Ba3SnO(110) on BaAgP(0001), coincidence cell 2 was studied in ML-r²SCAN+rVV10 with HSE06 band edges (remark: this method failed a lab check), where its hole Schottky barrier equals 0.25 eV.
HfMo2(111) on Ta2O5(100) was studied in ML-r²SCAN+rVV10 with HSE06 band edges (remark: this method failed a lab check), where its hole Schottky barrier equals 4.19 eV.
TiN(100) on Ca2Ta2O7(110) was studied in ML-r²SCAN+rVV10 with HSE06 band edges (remark: this method failed a lab check), where its hole Schottky barrier equals 2.88 eV.
Within ML-r²SCAN+rVV10 with HSE06 band edges, R32 Ni3S2(10-11) on R-3m CuRhO2(01-12) (remark: this method failed a lab check) is found to have a hole Schottky barrier of 1.06 eV.
ZrNi3(10-10) on Si(100) was studied in ML-r²SCAN+rVV10 with HSE06 band edges (remark: this method failed a lab check), where its hole Schottky barrier equals 0.58 eV.
Within ML-r²SCAN+rVV10 with HSE06 band edges, TiN(100) on Mg2Si(111) (remark: this method failed a lab check) is found to have a hole Schottky barrier of 0.40 eV.
P-62m Pd2Si(11-21) on R-3 YI3(0001) was studied in ML-r²SCAN+rVV10 with HSE06 band edges (remark: this method failed a lab check), where its hole Schottky barrier equals 2.44 eV.
Yb(110) on cubic LaAlO3(110) was studied in ML-r²SCAN+rVV10 with HSE06 band edges (remark: this method failed a lab check), where its hole Schottky barrier equals 4.42 eV.